Note: every value here is a machine-learned estimate of the named method's result; none was calculated or measured. Some random noise has been added.

According to estimated HSE06, the pair stabilization energy (energy saved by combining two neutral defects into a neutral complex) for a single Re atom replacing Zr adjacent to an interstitial Zn atom in zircon, ZrSiO4 equals 4.4 eV.
[estimated r2SCAN+rVV10] The relaxed separation work (lower of the values for leaving the impurity on the film or on the substrate) for the Zn(0001)/molybdenum disilicide-type MoSi2(110) boundary decorated with H at an areal density of 2.8 nm^-2 (remark: this method has passed no lab check, and failed one on pairs that react) is 1.55 J/m².
In the case of an interface between WSi2 and Ge(110) containing substitutional C (remark: an idealized interface), the segregation energy (dopant energy at the best interface site minus that inside the semiconductor) from estimated r2SCAN is -1.3 eV.
We report the estimated r2SCAN interfacial work of separation for the Y(0001)/δ-MoN-type MoN(10-10) stack with 3.1e14 atoms/cm² of B between the layers (remark: not checked against measurements) as 2.6 J/m2.
Evaluating the binding energy (separated minus paired, all defects neutral) for a substitutional Co atom directly beside the S interstitial in Ge (Fd-3m) with estimated HSE06 gives 0.9 eV.
In this work, the interfacial segregation energy for a substitutional S atom at the buried interface of PdSn4-covered Si(110) (remark: an idealized interface) at the estimated r2SCAN level is -2.32 eV.
Using estimated r2SCAN, we find that the best-site segregation energy (interface minus semiconductor interior) for an interstitial S atom at the interface that Si(111) forms with ZrMo2 (relaxed from COD 1522745) (remark: an idealized interface) is about -1.94 eV.
With estimated r2SCAN, the segregation energy (best interface site versus semiconductor bulk, negative values favour pile-up) for a single Li interstitial at the interface that Si(001) forms with RhGe (remark: an idealized interface) is about -1.2 eV.
Modelling a single Cu interstitial held at a dopant-vacancy complex of composition SV in germanium with estimated HSE06, one finds that the interstitial binding energy (relative to the existing neutral cluster and a distant neutral interstitial, positive if bound) is 3.15 eV.
In the estimated HSE06 description of Br on the Ge sublattice as a nearest neighbour of an interstitial Zr atom in Ge (Fd-3m), the binding energy (energy released when two neutral defects form a neutral pair) is about 2.56 eV.
For a system consisting of S at a site normally held by Ge as a nearest neighbour of the Ni-on-Ge substitution in germanium, the estimated HSE06 neutral-pair binding energy (positive when the pair is more stable than its separate neutral parts) is 1.9 eV.
Question: For the 1NN complex of the Ag_Cu substitutional defect with the Ru-on-Cu substitution in cuprite Cu2O, what is the pair dissociation energy (energy needed to split the neutral pair into isolated neutral defects) in estimated HSE06? Answer: 0.6 eV.
For Ru(0001) on MoO2(-101) (tugarinovite structure) with a sheet density of 7.4e14 C atoms per cm² trapped beneath the film (remark: not checked against measurements), we find the estimated r2SCAN work of separation (relaxed, with the impurity staying on whichever surface gives the lower energy) to be about 0.61 J/m2.
If estimated r2SCAN is used for V3Si (A15) on Ge(001) with interstitial Sc at the interface (remark: an idealized interface), the resulting dopant segregation energy is about -2.82 eV.
Based on estimated HSE06, the complex binding energy (sum of the two neutral formation energies minus that of the neutral pair) for the first-neighbour pair formed by a single Ca atom replacing Ge and the N interstitial in SiGe, ordered as zinc blende (the real alloy is random) is estimated at 2.4 eV.
What does estimated HSE06 give for the pair dissociation energy (energy needed to split the neutral pair into isolated neutral defects) of one Mn atom in an interstitial position taken up by a vacant Y site in bixbyite Y2O3? 9.0 eV.
